Output of a DFT surrogate for materials that may not exist

ML-r²SCAN run on glassy Al0.47Si0.41Ca0.12O1.344N0.201 (remark: a learned potential made the glass) finished: static k value = 7.5